At the ML-r2SCAN meta-GGA level, Al9 Fe2 Y1 (P6/mmm) shows a plasma frequency ω_p of 2.45 eV.
At the ML-r2SCAN meta-GGA level, Ba2 Ga3 Ge5 (P4̄m2) shows a plasma frequency ω_p of 5.25 eV.
According to ML-r2SCAN meta-GGA, Cr7 Fe1 Te6 V2 (Pm) has a plasma frequency ω_p of 1.15 eV.
At the ML-r2SCAN meta-GGA level, Ga1 Ir2 Sc4 Zn1 (R3̄m) shows a plasma frequency ω_p of 4.13 eV.
At the ML-r2SCAN meta-GGA level, C1 Fe6 Zn2 (Fm3̄m) shows a plasma frequency ω_p of 3.40 eV.
At the ML-r2SCAN meta-GGA level, Ba1 Gd1 La6 (C2/m) shows a plasma frequency ω_p of 2.01 eV.
According to ML-r²SCAN+rVV10, from the Fermi surface, La17 Sb3 Sn4 Te11 (C2/m) has an average plasma frequency ω_p of 2.45 eV.
At the ML-r2SCAN meta-GGA level, Sr2ZrTiCo4 (P4/mmm) shows a plasma frequency ω_p of 2.75 eV.
At the ML-r2SCAN meta-GGA level, O1 Sc3 Sn1 (P3̄m1) shows a plasma frequency ω_p of 2.80 eV.
At the ML-r2SCAN meta-GGA level, Pt8 Y3 Zn1 (R3m) shows a plasma frequency ω_p of 3.50 eV.
At the ML-r2SCAN meta-GGA level, Ba1 In1 Pd2 (P6₃/mmc) shows a plasma frequency ω_p of 4.80 eV.
At the ML-r2SCAN meta-GGA level, Mg5 Pt1 Rh6 (Immm) shows a plasma energy ħω_p (r2SCAN) of 5.07 eV.
According to ML-r2SCAN meta-GGA, ScMoB4 (Pmma) has a plasma frequency ω_p of 3.34 eV.
According to ML-r2SCAN meta-GGA, P1 Ru1 Zr1 (P6̄2m) has a plasma frequency ω_p of 2.89 eV.
According to ML-r2SCAN meta-GGA, Al3 La3 Sn8 (C2/m) has a plasma frequency ω_p of 3.60 eV.
At the ML-r2SCAN meta-GGA level, Ag6 Ir1 V1 (P4/mmm) shows a plasma frequency ω_p of 3.57 eV.
At the ML-r2SCAN meta-GGA level, Fe2 Ni5 Si1 (I4/mmm) shows a plasma frequency ω_p of 4.31 eV.
At the ML-r2SCAN meta-GGA level, Ag1 Ni4 W5 (R3̄) shows a plasma frequency ω_p of 3.22 eV.
At the ML-r2SCAN meta-GGA level, Ge1 Hf3 Si5 (F222) shows a plasma frequency ω_p of 5.07 eV.
According to ML-r2SCAN meta-GGA, Al1 Ni1 Sn1 Y1 (P3̄m1) has a plasma frequency ω_p of 3.69 eV.
According to ML-r2SCAN meta-GGA, Ba1 Cu2 Si2 (Cmcm) has a plasma frequency ω_p of 3.97 eV.
At the ML-r2SCAN meta-GGA level, Nb1 Pd2 Zr3 (P4/mmm) shows a plasma frequency ω_p of 4.47 eV.
According to ML-r2SCAN meta-GGA, Hf1 Ru2 Zn1 (P4/mmm) has a plasma frequency ω_p of 5.83 eV.
According to ML-r²SCAN, from the Fermi surface, Li1 Mg1 O1 (P4/nmm) has an average plasma frequency ω_p of 4.35 eV.
According to ML-r2SCAN meta-GGA, Co1 N1 Ni1 P1 (P4/nmm) has a plasma frequency ω_p of 3.56 eV.
According to ML-r2SCAN meta-GGA, PtAu4Zn2 (I4/mmm) has a plasma frequency ω_p of 6.54 eV.
At the ML-r2SCAN meta-GGA level, Nb3 Si8 Tc1 (I4/mmm) shows a plasma frequency ω_p of 3.46 eV.
According to ML-r2SCAN meta-GGA, Ca1 Pd6 Zr1 (P4/mmm) has a plasma frequency ω_p of 4.02 eV.
According to ML-r2SCAN meta-GGA, B3 In1 Nb2 (Cmmm) has a plasma energy ħω_p (r2SCAN) of 3.92 eV.
According to ML-r²SCAN+rVV10, Bi1 Cr1 S2 (P2₁/m) has a plasma frequency ω_p of 4.48 eV.
According to ML-r2SCAN meta-GGA, Ca2SiAg3 (R3) has a plasma frequency ω_p of 2.85 eV.
According to ML-r2SCAN meta-GGA, B1 Br2 I3 Sc4 (C2/m) has a plasma frequency ω_p of 1.76 eV.